According to ML-DFT-r2SCAN, CuAgSnH4F11 (P-1, #2) has a predicted bandgap of 1.15 eV. According to ML-r2SCAN+rVV10, Imma Ca3GeO(121) on Pm-3m YMg(110), fit 2 (remark: this method failed a lab check) has a work of interfacial separation of 1.15 J m-2. At the ML-r2SCAN+U level, Cu5O4 (copper oxide) (C2/m, #12) shows an electron effective mass m* of 3.0 m_e. According to ML-DFT-r2SCAN, a neutral vacancy on the Ir sublattice in Sr7Ir12B12 (strontium iridium boride) (R-3m, #166) (iridium-rich environment) has a defect formation enthalpy ΔH_f of 2.44 eV. According to ML-HSE06+SOC, a Ga0.0625In0.9375As/In0.125Al0.875As0.5Sb0.5 heterostructure, strained to GaAs0.375Sb0.625 (001) (remark: this method failed a lab check) has a valence band offset (In0.9375Ga0.0625As relative to In0.125Al0.875As0.5Sb0.5) of 0.06 eV. At the ML-DFT-r2SCAN level, Sn5SiTe2 (I4/mmm, #139) shows a B_0 of 48.2 GPa. At the ML-DFT-HSE06 level, Y2SiO4Se (Pbcm, #57) shows a high-frequency dielectric constant of 4.47. According to ML-DFT-r2SCAN, K16ZnCl18 (C222) (temperature: 300) has an isotopically pure average lattice thermal conductivity at 300 K (r2SCAN, BTE) of 0.82 W/(m·K). According to ML-DFT-r2SCAN, La3Sc5O12 (lanthanum scandium oxide) (Ia-3d, #230) has an E_form of -3.78 eV/atom. According to ML-r2SCAN+rVV10, the (0001) face of LiYS2 (lithium yttrium sulfide) (R-3m, #166) has a γ_surf of 0.51 J m-2. According to ML-r2SCAN+rVV10 with HSE06 band edges, Imma SiB3(010) covered by Fm-3m NaF(100) has a valence band offset (NaF relative to SiB3) of -4.41 eV. At the ML-DFT-r2SCAN level, K2TiTeO6(4-3-11) surface (R3, #146) shows an ionisation energy of 5.03 eV. According to ML-DFT-HSE06, Cu2CdGeTe3S (Cm) has a predicted bandgap of 0.80 eV. According to ML-DFT-HSE06, a La-on-Ca substitution in Ca2RuP4 (calcium ruthenium phosphide) (P21/c, #14) (remark: further charges may be stable) has a (0/+) thermodynamic transition level above the valence band edge of 0.99 eV. At the ML-DFT-r2SCAN level, CaMg14Zr (P4/mmm) shows an E_form of 0.03 eV/atom. According to ML-DFT-r2SCAN, Se in Ag at 600 K has an intergranular segregation free energy of -0.32 eV.